Estimated by a model fitted to DFT

Lu(10-11) [P63/mmc]/Nb2B3(010) [Cmcm] interface / estimated r2SCAN+rVV10 / work of separation 4.09 J/m²
Mo3B2(110) [P4/mbm]/PtSn(10-10) [P63/mmc] interface / estimated r2SCAN+rVV10 / work of separation 3 J/m²
Pd2Si(11-21) [P-62m]/Mo5Si3(101) [I4/mcm] interface / estimated r2SCAN+rVV10 / work of separation 3.82 J/m²
BaPd(010) [Cmcm]/Ti3AlC(110) [Pm-3m] interface / estimated r2SCAN+rVV10 / work of separation 1.82 J/m²
Cr3C(010) [Pnma]/Ge2As2Te5(0001) [P-3m1] interface / estimated r2SCAN+rVV10 (remark: this method failed a lab check: work of separation) / work of separation 2.63 J/m²
Cmcm ZrTe5(010) on R-3m Pt2Te3(0001) / estimated r2SCAN+rVV10 / work of separation 0.26 J/m²
Ir3Si(001) [I4/mcm]/Nb3Te4(10-10) [P63/m] interface / estimated r2SCAN+rVV10 / work of separation 2.42 J/m²
FeRh(110) [Pm-3m]/SiO2(001) [P41212] interface / estimated r2SCAN+rVV10 (remark: this method failed a lab check: work of separation) / work of separation 2.2 J/m²
SnSe(100) [Pnma]/CdS(110) [F-43m] interface / estimated r2SCAN+rVV10 / work of separation 0.4 J/m²
Pm-3m PrHg(110) on Pnma Mg2SiO4(101) / estimated r2SCAN+rVV10 (remark: this method failed a lab check: work of separation) / work of separation 1.53 J/m²
P42/mnm IrO2(100) on Imma BaAg2(011) / estimated r2SCAN+rVV10 / work of separation 2.34 J/m²
TiSe2(0001) [P-3m1]/Mg(0001) [P63/mmc] interface / estimated r2SCAN+rVV10 / work of separation 1.01 J/m²
Ir(110) [Fm-3m]/La10Si8O3(10-10) [P6/mmm] interface / estimated r2SCAN+rVV10 / work of separation 4.08 J/m²
V2AlC(0001) [P63/mmc]/ZrSe2(0001) [P-3m1] interface / estimated r2SCAN+rVV10 (remark: this method failed a lab check: work of separation) / work of separation 2.02 J/m²
Cu3Ge(001) [Pmmn]/RbTbS2(10-11) [R-3m] interface / estimated r2SCAN+rVV10 (remark: this method failed a lab check: work of separation) / work of separation 0.63 J/m²
TiAl(101) in contact with C40-structured NbSi2(0001) / estimated r2SCAN+rVV10 (remark: this method has passed no lab check, and failed one on pairs that react) / work of separation 4.11 J/m²